compound & space group & case & method & result \\
\hline
As16 Ca11 Si9 & P1 & (001) slab & ML-r2SCAN+rVV10 & E_surf 0.80 J/m^2 \\
Ba1 Nb2 O7 Tl2 & C2/m & - & ML-r2SCAN+U and HSE06 & ε(0) 75 \\